Approximate values from a learned model for possibly hypothetical materials

* monolayer ZrSe2/RuAl(110) interface: ML-r2SCAN+rVV10 with HSE06 band edges (remark: this method failed a lab check) ΦBn 0.36 eV
* monolayer HfS2/TiC(100) interface: ML-r2SCAN+rVV10 with HSE06 band edges (remark: this method failed a lab check) ΦBn 0.26 eV
* monolayer MoSe2/NbS2 interface: ML-r2SCAN+rVV10 with HSE06 band edges (remark: this method failed a lab check) ΦBn 1.76 eV
* monolayer ZrS2/Rh(111) interface: ML-r2SCAN+rVV10 with HSE06 band edges (remark: this method failed a lab check) ΦBn 0.64 eV
* monolayer PtS2/Ag(100) interface: ML-r2SCAN+rVV10 with HSE06 band edges (remark: this method failed a lab check) ΦBn 0.82 eV
* monolayer ZrNCl on ZrTe2: ML-r2SCAN+rVV10 with HSE06 band edges (remark: this method failed a lab check) ΦBn 0.40 eV
* monolayer antimonene on Os(0001): ML-r2SCAN+rVV10 with HSE06 band edges (remark: this method failed a lab check) ΦBn 0.92 eV
* monolayer SnSe/WSi2(110) interface: ML-r2SCAN+rVV10 with HSE06 band edges (remark: this method failed a lab check) ΦBn 0.58 eV
* monolayer α-In2Se3 (tetrahedral In down)/Cu(110) interface: ML-r2SCAN+rVV10 with HSE06 band edges (remark: this method failed a lab check) ΦBn 0.17 eV
* monolayer WSi2N4/PdBi2 interface: ML-r2SCAN+rVV10 with HSE06 band edges (remark: this method failed a lab check) ΦBn 0.69 eV
* monolayer BiOCl/Os(0001) interface: ML-r2SCAN+rVV10 with HSE06 band edges (remark: this method failed a lab check) ΦBn -0.11 eV
* monolayer WSSe (S side down)/HfSiS interface: ML-r2SCAN+rVV10 with HSE06 band edges (remark: this method failed a lab check) ΦBn 0.79 eV
* monolayer α-In2Se3 (octahedral In down)/CoSi2(111) interface: ML-r2SCAN+rVV10 with HSE06 band edges (remark: this method failed a lab check) ΦBn -0.38 eV
* monolayer MoSSe (S side down)/RhTe2 interface: ML-r2SCAN+rVV10 with HSE06 band edges (remark: this method failed a lab check) ΦBn 0.59 eV
* monolayer MoSe2/Ag(111) interface: ML-r2SCAN+rVV10 with HSE06 band edges (remark: this method failed a lab check) ΦBn 0.46 eV
* monolayer ZrS3/MoSi2(110) interface: ML-r2SCAN+rVV10 with HSE06 band edges (remark: this method failed a lab check) ΦBn 0.10 eV
* monolayer h-BN on VS2: ML-r2SCAN+rVV10 with HSE06 band edges (remark: this method failed a lab check) ΦBn 3.99 eV
* monolayer HfSe2/CoSi2(111) interface: ML-r2SCAN+rVV10 with HSE06 band edges (remark: this method failed a lab check) ΦBn 0.29 eV
* monolayer MoSi2N4/Td-WTe2 interface: ML-r2SCAN+rVV10 with HSE06 band edges (remark: this method failed a lab check) ΦBn 0.95 eV
* monolayer antimonene/Pb(110) interface: ML-r2SCAN+rVV10 with HSE06 band edges (remark: this method failed a lab check) ΦBn 0.64 eV
* monolayer Bi2Se3/Rh(110) interface: ML-r2SCAN+rVV10 with HSE06 band edges (remark: this method failed a lab check) ΦBn -0.49 eV
* monolayer antimonene/Au(111) interface: ML-r2SCAN+rVV10 with HSE06 band edges (remark: this method failed a lab check) ΦBn 0.76 eV
* monolayer SnSe2/Nb(110) interface: ML-r2SCAN+rVV10 with HSE06 band edges (remark: this method failed a lab check) ΦBn 0.59 eV
* monolayer ZrS2/Nb(100) interface: ML-r2SCAN+rVV10 with HSE06 band edges (remark: this method failed a lab check) ΦBn 0.65 eV
* monolayer SnS2/Nb(110) interface: ML-r2SCAN+rVV10 with HSE06 band edges (remark: this method failed a lab check) ΦBn 1.06 eV
* monolayer ZrS2/Ir(110) interface: ML-r2SCAN+rVV10 with HSE06 band edges (remark: this method failed a lab check) ΦBn 0.69 eV
* monolayer MoTe2 on Rh(111): ML-r2SCAN+rVV10 with HSE06 band edges (remark: this method failed a lab check) ΦBn 0.81 eV
* monolayer HfS2/Nb(110) interface: ML-r2SCAN+rVV10 with HSE06 band edges (remark: this method failed a lab check) ΦBn 0.44 eV
* monolayer SnSe/Os(10-10) interface: ML-r2SCAN+rVV10 with HSE06 band edges (remark: this method failed a lab check) ΦBn 0.55 eV
* monolayer GaTe/AuAl2(111) interface: ML-r2SCAN+rVV10 with HSE06 band edges (remark: this method failed a lab check) ΦBn 0.56 eV
* monolayer PtSe2/Rh(100) interface: ML-r2SCAN+rVV10 with HSE06 band edges (remark: this method failed a lab check) ΦBn 1.12 eV
* monolayer BiOBr/PtTe2 interface: ML-r2SCAN+rVV10 with HSE06 band edges (remark: this method failed a lab check) ΦBn -0.28 eV